Approximate values: calculated results with some random noise added.

The short answer is that the approximate DFT-r2SCAN shift of the band offsets (GaAs less Ge) for substitutional C on the Ge site at the GaAs/Ge(110) interface (0.73×10¹⁴ per cm²) is about 0.03 eV.
Approximate DFT-HSE06 predicts the binding energy (positive if they attract) (between neutral defects) for F on O's site next to interstitial H in rutile GeO2 (P42/mnm) to be about -0.46 eV.
In the approximate DFT-HSE06 description of a nitrogen–nitrogen defect pair (N<sub>P</sub>–N<sub>P</sub>) in zinc-blende gallium monophosphide (F-43m, #216), the binding energy (positive if they attract) (between neutral defects) is about 0.0 eV.
For a SnS/HfSeS heterobilayer, approximate r2SCAN+rVV10 with HSE06 band edges gives the electron barrier from the lower sheet into the upper as about 1.1 eV.
Approximate r2SCAN+rVV10 with HSE06 band edges puts the valence offset (film less substrate) for cubic CdSe (110) on cubic HfO<sub>2</sub> (110) at 2.47 eV.
With the approximate r2SCAN (VASP, relaxed, force limit: 0.01) functional, the segregation energy from the bulk for Ga for Si in plane 2 (site 1, with 1 Ge and 3 Si as neighbours) at a contact of amorphous Ti0.62(Si,Ge)0.38 on Si0.5Ge0.5, sample 3 works out to about -0.2 eV.
Evaluating the transition level above valence band (0/-1) for a tungsten–carbon defect pair (W<sub>Hf</sub>–C<sub>O</sub>) in monoclinic hafnium(IV) oxide (remark: C_O–W_Hf can rearrange into a lower defect) with approximate DFT-r2SCAN gives about 3.23 eV.
With approximate DFT-r2SCAN, the segregation energy at the deepest site for Ti in the Ru matrix (T = 650 K) is -0.3 eV.
As for the Sb impurity occupying Si site 1 in the amorphous Ti<sub>0.33</sub>Si<sub>0.67</sub> contact film on Si (sample 2, neighbouring atoms: 2 Ti and 3 Si), the shift of the electron barrier with approximate HSE06 + SOC comes out at about -0.2 eV.
The approximate r2SCAN+rVV10 with HSE06 band edges data give the conduction offset (film less substrate) for Fe<sub>3</sub>Al<sub>2</sub>Si<sub>3</sub> (001) on Ge<sub>4</sub>As<sub>2</sub>Te<sub>7</sub> (0001) as 0.50 eV.
For Zn<sub>i</sub> migration in hexagonal lanthanum sesquioxide (doubly positive) (remark: The lowest form's or the saddle's largest moves, in the smaller cell and then in HSE06, add up to over 0.8 Å, so HSE06's value is less sure), we find the approximate DFT-HSE06 migration barrier (within the (0 0 1) plane) to be about 0.2 eV.
